Machine-learning estimates for possibly hypothetical materials:

With ML-r²SCAN+rVV10 with HSE06 band edges, we obtain for the HoMg(111) [Pm-3m]/LaAlO3(01-12) [R-3c] contact (remark: this method failed a lab check; 4f levels left out) a Φ_Bn of 1.43 eV. With ML-r²SCAN, we obtain for SrAu6Cu6 [Immm] a plasma frequency of 5.41 eV.